Values estimated by a neural network for possibly hypothetical materials.

ML-r²SCAN+rVV10 gives Au(110) on a ZrSe₂(0001) substrate (remark: this method failed a lab check) a work of separation of 0.82 J/m^2. ML-r²SCANh gives AgBeAlTe₃ (C222) (remark: without LO-TO splitting) a highest optical phonon frequency at Γ of 454 cm-1. ML-DD-RSH-CAM predicts that O vacancy in AgRhO2 (R-3m) (remark: further charges may be stable) has a (1+/0) donor level above the valence band of 0.56 eV. ML-r2SCAN predicts that the a-Al₂O₃–crystalline Ga interface, with 2 O/nm² at the interface (remark: a learned potential made the glass) has an unrelaxed work of adhesion of 1.55 J/m^2. ML-r²SCAN+U gives a Ba₂NdSbO₆(100) slab (Fm-3m) a surface energy σ of 1.09 J/m^2. ML-r2SCAN predicts that Pt₁₂In₃Sb (P4/mmm) has an enthalpy of formation of -0.38 eV atom⁻¹. ML-r2SCAN predicts that the (001) surface of AcOI (P4/nmm) has a surface energy σ of 0.05 J/m^2. ML-r²SCAN with HSE06 band edges predicts that the NbNi₃–ZnO(000-1) interface (remark: this method failed a lab check) has a ΦBn of 0.23 eV.